Surrogate-model predictions for known or invented materials.

Formula & Symmetry & System & Method & Remark & Result \\
\hline
Hf4TaN5 & I4/m & (310) surface & ML-RPBE & - & RPBE ΔE$_{ads}$(*O) -1.51 eV \\
KLi$_{2}$Al$_{2}$H$_{9}$ & No. 50 & - & ML-r²SCAN & - & hole effective mass 1.61 m_0 \\
InAs0.8125Sb0.1875/In0.6875Ga0.3125As0.4375Sb0.5625 on InP(001) & - & - & ML-HSE06 with spin–orbit coupling & this method failed a lab check & conduction band lineup (In$_{0.6875}$Ga$_{0.3125}$As$_{0.4375}$Sb$_{0.5625}$ measured from InAs$_{0.8125}$Sb$_{0.1875}$) 0.37 eV \\
Na$_{6}$LiIn$_{2}$ (0 0 1) & No. 12 & - & ML-r²SCAN+rVV10 & - & γ$_{surf}$ 0.33 J m-2 \\
TbFe7SiB3C & Cmcm & (102) facet & ML-GGA-PBEsol & - & γ$_{surf}$ 2.66 J m-2 \\
Sc$_{4}$In$_{2}$O$_{9}$ & No. 165 & Mg$_\text{In}$ & ML-DD-RSH-CAM & further charges may be stable & (0/−) CTL above the VBM 1.65 eV \\
amorphous Si38B48Fe14 & - & - & ML-r²SCAN & a learned potential made the glass & ρ 4.52 g/cc \\
Hg0.1875Zn0.8125S0.8125Te0.1875/ZnSe on GaAs(001) & - & - & ML-HSE06 with spin–orbit coupling & this method failed a lab check & valence band lineup (Hg$_{0.1875}$Zn$_{0.8125}$S$_{0.8125}$Te$_{0.1875}$ measured from ZnSe) 0.10 eV \\
orthorhombic SiS$_{2}$ (010) covered by trigonal MgI$_{2}$ (0001) & - & - & ML-r²SCAN+rVV10 with HSE06 band edges & - & valence band lineup (MgI$_{2}$ measured from SiS$_{2}$) 0.18 eV \\
K$_{6}$Si$_{2}$O$_{7}$ & No. 14 & Al$_\text{Si}$, in the growth limit that most favours this defect & ML-r²SCAN with HSE06 band edges & further charges may be stable & energy of defect formation with the Fermi level at the gap centre 0.07 eV \\
YTaGaC & No. 122 & - & ML-r²SCAN & - & formation energy from the elements -0.55 eV atom⁻¹ \\
cubic TiCoSb (100) on top of tetragonal XeF$_{2}$ (101) & - & - & ML-r²SCAN+rVV10 & this method failed a lab check & W$_{sep}$ 3.45 J m-2 \\
GdSbO$_{3}$ (1 0 0) & No. 62 & - & ML-r²SCAN+rVV10 & - & ionization energy 5.37 eV \\
NaAc(CO$_{3}$)$_{2}$ (0 1 1) & No. 26 & from the bulk band edges & ML-HSE & - & ionization energy 6.88 eV \\
Cs$_{2}$MgGeO$_{4}$ & No. 36 & - & ML-r²SCAN+U & - & bulk modulus K 43.2 GPa \\
β-(Al$_{0.75}$Ga$_{0.25}$)$_{2}$O$_{3}$–β-(Al$_{0.625}$Ga$_{0.375}$)$_{2}$O$_{3}$ heterointerface on a ($\bar{2}$01) β-Al$_{1.25}$In$_{0.5}$Ga$_{0.25}$O$_{3}$ substrate & - & - & an ML model of a dielectric-dependent hybrid with spin–orbit coupling & this method failed a lab check & conduction band lineup (β-Al$_{1.25}$Ga$_{0.75}$O$_{3}$ measured from β-Al$_{1.5}$Ga$_{0.5}$O$_{3}$) -0.17 eV \\
Zr$_{2}$O$_{3}$Te & No. 54 & - & ML-r²SCAN+rVV10 & - & electron effective mass 1.23 m_0 \\
BaMgO$_{2}$ & No. 63 & O$_\text{i}$ & ML-r²SCAN with HSE06 band edges & further charges may be stable & (0/−) CTL above the VBM 2.61 eV \\
BaMg$_{6}$Sb$_{4}$ & No. 139 & - & ML-HSE & - & predicted E$_{gap}$ 0.00 eV \\
La$_{3}$Bi$_{5}$O$_{12}$ & No. 217 & - & ML-r²SCAN & - & static relative permittivity 18.1 \\
LiCoO2 (0001) covered by NaF (100) & - & - & ML-r²SCAN+rVV10 with HSE06 band edges & - & valence band lineup (NaF measured from LiCoO$_{2}$) -3.53 eV \\
Li$_{2}$Zr$_{6}$BCl$_{15}$ & No. 139 & - & ML-r²SCAN+rVV10 & - & formation energy from the elements -2.05 eV atom⁻¹ \\
HgO & No. 154 & O$_\text{Hg}$ & ML-DD-RSH-CAM & further charges may be stable & (+/0) CTL above the VBM 1.32 eV \\
CsNaCd4Bi4 & P3m1 & - & ML-r²SCAN+rVV10 & - & bulk modulus K 28.5 GPa \\